CaNiSn (P6₃mc), calcium vacancy (V_Ca) diffusion, path: the easiest by ML-r²SCAN on a learned potential's paths => migration energy ΔEm 0.90 eV
As₂Zn (I4/mmm) by ML-r2SCAN => average linear thermal expansion coefficient at 300 K 12.7 ppm/K
Hf (P6₃/mmc), Ag in dilute solid solution by ML-r2SCAN => solution enthalpy referenced to the pure solute element 0.45 eV
La₁₂V₂Ge₂S₉ (Cmcm) by ML-HSE06 => predicted band-gap energy 0.00 eV
ML ZrNCl contacted by Td-WTe₂ by ML-r²SCAN+rVV10 => ideal work of separation (unrelaxed) 0.22 J m⁻²
LaCu3O6 (R3m), (0001) surface, from the bulk band edges by ML-HSE06 => ionisation energy 6.65 eV
KMgSbCl₆ (P312) by ML-r²SCAN+rVV10 => predicted band-gap energy 3.75 eV
Sc4Al8Cu9Ni27 (P4/mmm) by ML-r2SCAN => shear modulus G 80 GPa
Sr₃Ni₄Ge₄ (I4̄3m) by ML-r2SCAN => Drude plasma energy ħΩ_p 2.69 eV
Cu₄Mo₅O₁₇ (P1̄) by ML-r2SCAN => static εr 17.5
Cu₃Au₂Zn₄ (I4/mmm) by ML-r2SCAN => predicted band-gap energy 0.00 eV
AgCuF₆ (P1̄), Ag–Cu exchange defect, charge: 0 by ML-r2SCAN => formation energy of a close antisite pair 0.77 eV
KB₃Se₅ (Pna2₁) by ML-r²SCAN+rVV10 (remark: without LO-TO splitting) => top zone-centre optical mode 831 1/cm
LaCuOS (P4/nmm), point defect Eu_Cu by an ML model of the study of a defect (r²SCAN, against HSE06's band edges) (remark: further charges may be stable) => mid-gap defect formation energy in the most favourable chemical-potential limit 3.33 eV
C₁₈H₁₅ITa₄O₂ (P1̄) by ML-HSE06 => predicted band-gap energy 2.52 eV
Si₀.₆₄Y₀.₂₁Sc₀.₁₅O₁.₈₂ glass by ML-HSE06 (remark: a learned potential made the glass) => predicted E_gap (incl. tail states) 5.79 eV
junction between SrSnO₃ and AgTaO₃ (substrate: GdScO₃(001)) by an ML model of a dielectric-dependent hybrid with spin–orbit coupling (remark: this method failed a lab check) => conduction band offset ΔEc (positive if lower in SrSnO₃) -0.09 eV
Ca₂MgAu₂ (C2/m) by ML-r2SCAN => bulk modulus B 49.7 GPa
P63mc CdS(10-10) on Pnma NdRhO3(100) by ML-r²SCAN+rVV10 (remark: this method failed a lab check) => work of interfacial separation 1.14 J m⁻²
Pt(111) on YOF(0001) (rhombohedral oxyfluoride structure) by ML-r²SCAN+rVV10 with HSE06 band edges => electron injection barrier 4.34 eV
cubic LiZnN(100) on monoclinic Lu₂SiO₅(201̄) by ML-r²SCAN+rVV10 with HSE06 band edges => valence band offset ΔEv (positive if lower in Lu₂SiO₅) 3.59 eV
amorphous Al69Si22Ti9 oxide by ML-r²SCAN+rVV10 (remark: a learned potential made the glass) => formation energy per atom -3.15 eV per atom
amorphous Sb43Sr34Al23 oxynitride with 21% N by ML-r2SCAN (remark: a learned potential made the glass) => predicted E_gap (incl. tail states) 2.51 eV
C₂H₈ONI (P1̄) by ML-HSE06 => electronic part of the relative permittivity (εel) 2.67
amorphous Al86Ge8La6 oxide by ML-r²SCAN+rVV10 (remark: a learned potential made the glass) => mass density 3.60 g/cc
C₁₅H₁₀N₂S (P1̄) by ML-r²SCAN+rVV10 => effective mass of electrons 5.2 m_0
SrFeGe (P4/nmm) by ML-r²SCAN+rVV10 (remark: without LO-TO splitting) => top zone-centre optical mode 228 1/cm
bilayer ScCu₂Se₄ by ML-r²SCAN+rVV10 (remark: this method failed a lab check) => interlayer separation energy 0.372 J m⁻²
(1 1 0) BaCuPuS₃ surface (Pna2₁) by ML-r²SCAN+rVV10 => ionisation energy 3.54 eV
In (P6₃/mmc), Al in dilute solid solution by ML-r2SCAN => solution enthalpy referenced to the pure solute element 0.54 eV
Ba₃Al₂Ag₂O₇ (P3̄1c) by ML-r²SCANh => electronic part of the relative permittivity (εel) 3.63
ICuHfSe3 (Cmcm) by ML-r²SCAN+rVV10 => static εr 19.3